Pt6Cu5In in P2/m by ML-DFT-r2SCAN -> lateral contraction ratio ν 0.36